Values estimated by a neural network for real and hypothetical materials

With ML-r2SCAN+rVV10, we obtain for ordered Sr4Te2.5Se0.5 (P-1, triclinic) a compression modulus of 31 GPa.